A fitted model's guesses (not first-principles results).

Crystal; Symmetry; System; Theory; Remark; Result
KAg₂Cl₃ (potassium silver chloride); #71; -; ML-r²SCAN+rVV10; -; estimated band gap 1.80 eV
PtSi₃As₂; #1; Li interstitial defect (Liᵢ); ML-DD-RSH-CAM; further charges may be stable; transition level above valence band (+1/0) 0.67 eV
amorphous Ti/Mg-doped SiO₂ (10 cation % Ti and 2 cation % Mg); -; -; ML-DFT (r2SCAN); a learned potential made the glass; static dielectric constant 4.41
amorphous Ga30Ge28In27Sb15 oxide; -; -; ML-r²SCAN+rVV10; a learned potential made the glass; Young's modulus 96 GPa
SmHgMo intermetallic; #12; -; ML-r²SCAN+rVV10; -; bulk modulus 96 GPa
Ca₂ZnSnO₅ (calcium zinc tin oxide); #36; Zn self-interstitial (Znᵢ); ML-hybrid DFT (HSE06); further charges may be stable; transition level above valence band (+1/0) 3.51 eV
SrYAgTe₃ (strontium yttrium silver telluride); #53; -; ML-r²SCAN+rVV10; -; bulk modulus 40.4 GPa
Ni₂In₃ in contact with zinc oxide (0001); -; -; ML-r²SCAN with HSE06 band edges; this method failed a lab check; electron barrier -0.19 eV
Bi₄As₃S; #166; (01-12) facet; ML-DFT (r2SCAN); -; surface energy 0.26 J/m²
CdMg3S4; P-43m; S on Cd's site; ML-r²SCAN with HSE06 band edges; further charges may be stable; transition level above valence band (0/-1) 2.35 eV
CsNaMg₂P₂ (cesium sodium magnesium phosphide); #99; -; ML-G0W0 with spin-orbit coupling; -; estimated band gap 2.45 eV
molybdenum; #229; dilute Al solute; ML-DFT (r2SCAN); -; heat of solution from its element -0.65 eV
amorphous Si₂₈.₅Mg₁₀.₅Zr₂.₉O₂₇.₃N₃₀.₈; -; -; ML-r²SCAN+rVV10; a learned potential made the glass; formation energy -1.99 eV/atom
CaMg8Cd3Se12; P1; (1-14) surface; ML-DFT (r2SCAN); -; surface energy 0.47 J/m²
caesium nitrite; #152; -; ML-DFT (r2SCAN); without LO-TO splitting; highest zone-center phonon 1351 cm⁻¹
MgFe₃O₄ (magnesium iron oxide); #31; -; ML-r²SCAN+U; -; electron effective mass 0.42 electron masses